Compound & Space group & Theory & Predicted band gap [eV] \\
\hline
LaFeCo2O6 & Pmc21 & ML-HSE06 & 2.62 \\